According to ML-DFT (r2SCAN), PtMg2Y in Cmcm has a daylight transmittance of a 10 nm film of 28.5 %.

At the ML-DFT (r2SCAN) level, Pd5GaSc2 in Pbam shows a solar absorptivity of the opaque material of 44.9 %.

According to ML-DFT (r2SCAN), TlMnAs in P4/nmm has a product of resistivity and electron mean free path along the least favourable axis of 70 ×10⁻¹⁶ Ω m².

At the ML-r²SCAN+rVV10 shifted to the HSE06 gap level, Tl3K4CsS4 in Pnma shows an α_direct at λ = 589 nm of 0.0 per μm.

According to ML-DFT (r2SCAN), Ru2La5Sb in P63/mcm has a real permittivity ε′ at 633 nm of 3.4.

At the ML-DFT (r2SCAN) level, CuBaB2P3 in P21/m shows an E_CB2 − E_CB1 of 0.32 eV.

According to ML-DFT (r2SCAN), In2Zn3SeS5 in P21/m has a h⁺ polaron binding energy of 53 meV.

According to ML-DFT (r2SCAN), ZnPd5Y6 in Cmmm has an abs. cross section per particle volume (small sphere in water, 400–700 nm) of 31.2 μm²/μm³.

At the ML-r²SCAN+rVV10 shifted to the HSE06 gap level, C12H12YCsO12 in C2221 shows a lowest photon energy with direct absorption coefficient α_dir ≥ 10 μm⁻¹ of 4.87 eV.

According to ML-DFT (r2SCAN), BaIr2Pt2 in I4/mmm has an imaginary relative permittivity (2nk) at 633 nm of 22.6.

According to ML-DFT (r2SCAN), NbO3Mo4 in P4/mmm has an Im ε_inter at ħω = 1.5 eV of 30.5.

At the ML-DFT (r2SCAN) level, ScIn5Se6 in C2/m shows a reflectance at a wavelength of 650 nm of 31.9 %.